Properties predicted by machine learning for known or invented materials (not calculations).

crystal & space group & functional & result \\
\hline
Cs2SnSe3 & C2/m & ML-r²SCAN+rVV10 & Poisson ratio (ν) 0.340 \\
Mg3In2Cu3B3O4 & P4mm & ML-r2SCAN meta-GGA & absorption cross section per unit volume of a small sphere in water from 700 to 1350 nm 6.45 μm²/μm³ \\
RhCO3 & Pnma & ML-r²SCAN+rVV10 & electron effective mass along c 3.4 m_e \\
CaSc2Se2S2 & P2/m & ML-r²SCAN+rVV10 and r²SCAN & highest polar LO phonon frequency 369 cm⁻¹ \\
Cu2MnGeSe2S2 & Pmn21 & ML-r2SCAN meta-GGA & polaron binding energy Ep (holes) 15.1 meV \\
Fr2LiLaBr6 & Fm-3m & ML-HSE06 hybrid DFT & estimated smallest direct gap including spin–orbit coupling (SOC) 5.25 eV \\
Mg5AlSb4 & P4/mmm & ML-r2SCAN meta-GGA & ρλ product along the best axis 19.9 ×10⁻¹⁶ Ω m² \\
Ca2CuGe2O7 & P-42_1m & ML-HSE06 hybrid DFT & electronic polarisability 16.2 Å³ per formula unit \\
ZrTaCuBi & I4/m & ML-r2SCAN meta-GGA & density 11.1 g cm⁻³ \\
Rb2Mg3SiP4 & Cm & ML-HSEsol, of the electrons alone, at long wavelengths & refractive index anisotropy (Δn) 0.144 \\
MoPt2Cd & P4/mmm & ML-r2SCAN meta-GGA & ε2 at 633 nm 25.2 \\
Y2Zn2O5 & Pnma & ML-r2SCAN meta-GGA & estimated minimum direct band gap 2.37 eV \\